Estimates, from a fitted model

ML-estimated lattice constant c [Å]:
Ba$_{0.95}$NaSr$_{0.05}$Sb (P4/nmm, No. 129): 7.21
Bi$_2$Te$_{1.8477}$H$_{0.1704}$S$_{0.9659}$I$_{0.005}$ (R$\bar{3}$m, No. 166): 32.20
Ru4Sn3C2 (P4/mmm): 7.93
F$_5$Sb (P6$_3$/mmc, No. 194): 7.43
Pd$_3$Pt (R$\bar{3}$m, No. 166): 8.39
NdBi2BrTe4 (P4/mmm): 16.21
La$_{0.66}$Gd$_{0.34}$ (R$\bar{3}$m, No. 166): 19.93
GdCu$_{6.78}$Ga$_{5.22}$ (I4/mmm, No. 139): 7.45
Er$_2$Ni$_7$P$_6$ (P$\bar{4}$2$_1$m, No. 113): 5.17
Br$_3$C (P6$_3$/m, No. 176): 9.24
As$_3$Ba$_2$CrPt$_3$ (P6$_3$/mmc, No. 194): 11.07
Mn$_3$Nb$_2$Si (P6$_3$/mmc, No. 194): 7.12
La$_{4.87}$Pt$_{0.13}$Ge$_3$ (I4/mcm, No. 140): 10.47
CsHO$_5$PSc (P4$_3$2$_1$2, No. 96): 10.37
Cu$_{0.04}$Ag$_{0.96}$CoO$_{2.06}$ (P6$_3$/mmc, No. 194): 17.53
As$_2$GeO$_6$Zn (R$\bar{3}$, No. 148): 11.65
I$_9$Na$_3$Ti$_2$ (P6$_3$/m, No. 176): 10.74
DyFSe (P6$_3$/mmc, No. 194): 13.06
LaLi$_3$O$_9$Te$_2$ (P6$_3$/mmc, No. 194): 13.18
Gd(HSe)3 (P63/m): 5.42
Ni2MnIn0.6Fe0.4 (I4/mmm): 5.77
Cs$_{0.068}$Rb$_{1.292}$Ni$_{0.79}$O (P6/mmm, No. 191): 10.42
LaAl$_{0.3}$Rh$_{4.7}$ (P6/mmm, No. 191): 4.930
FNSn (R$\bar{3}$m, No. 166): 11.33